Calculated results with some random noise added

Task: estimate the approximate HSE06 result for a complex of N on the O site and Y on the Hf site in Hf0.5Zr0.5O2 in hafnia's polar orthorhombic form, with Hf and Zr in alternate (001) planes.
Answer: stabilization energy of the pair in N_O(+1) + Y_Hf(-1) → N_O–Y_Hf(0) 0.18 eV

Task: estimate the approximate HSE06 result for the nearest-neighbour pair of a single La atom replacing Al and the Zr-on-Al substitution in α-Al2O3 (space group R-3c).
Answer: binding energy (positive if they attract) (La_Al(0) + Zr_Al(+1) → La_Al–Zr_Al(+1)) 0.51 eV

Q: What does approximate HSE06 give for the Ca_Hf-Ta_Hf pair in monoclinic HfO2 (space group P21/c)?
A: The energy released by the reaction Ca_Hf(-2) + Ta_Hf(+1) → Ca_Hf–Ta_Hf(-1) is 0.74 eV.

Task: estimate the approximate HSE06 result for the Li_Ga-Zn_Ga pair in wurtzite GaN (remark: the host may rearrange around Li_Ga–Zn_Ga(+1); a lower state of Li_Ga–Zn_Ga(+1) may be missing).
Answer: pair binding energy at total charge +1 1.48 eV

Task: estimate the approximate HSE06 result for the Li_Zn-V_In complex in InGaZnO4 (space group P2/m) (an ordered alloy) (remark: the host may rearrange around Li_Zn–v_In(-1); Li_Zn–v_In can rearrange into a lower defect; the host may rearrange around v_In(0)).
Answer: binding energy for Li_Zn(-1) + v_In(0) → Li_Zn–v_In(-1) 0.65 eV

Task: estimate the approximate HSE06 result for a complex of a single N atom replacing O and the O monovacancy at nearest-neighbour separation in cubic Sc2O3 (space group Ia-3).
Answer: fixed-charge binding energy for N_O(-1) + v_O(+2) → N_O–v_O(+1) 0.9 eV

Task: estimate the approximate HSE06 result for the Zn_Si substitutional defect directly beside a single Co interstitial in silicon.
Answer: energy gain upon Zn_Si(-2) + Co_i(+1) → Zn_Si–Co_i(-1) 0.85 eV

Task: estimate the approximate HSE06 result for a complex of P replacing a Si atom and Ti on the Si site in β-Si3N4.
Answer: binding energy (positive if they attract) (between neutral defects) 1.34 eV

Q: What does approximate HSE06 give for the Ge_Y substitutional defect immediately neighbouring O at an interstitial site in cubic Y2O3 (space group Ia-3)?
A: The neutral complex dissociation energy is 1.93 eV.

Q: What does approximate HSE06 give for a nearest-neighbor pair of a V_Si vacancy and a boron atom occupying a silicon site in 3C-SiC (remark: B_Si–v_Si(0) can rearrange into a lower defect; B_Si–v_Si can rearrange into a lower defect; v_Si(+1) can rearrange into a lower defect; v_Si can rearrange into a lower defect)?
A: The binding energy evaluated at the valence band's top is 0.92 eV.

Q: What does approximate HSE06 give for a vacant Ga site as a nearest neighbour of an extra H atom between lattice sites in zinc-blende GaP (remark: v_Ga can rearrange into a lower defect)?
A: The charge-neutral pair binding energy is 2.48 eV.

Task: estimate the approximate HSE06 result for Zr on Al's site next to Zr on Al's site in wurtzite AlN.
Answer: binding energy (attraction positive) for Zr_Al(+1) + Zr_Al(+1) → Zr_Al–Zr_Al(+2) -0.53 eV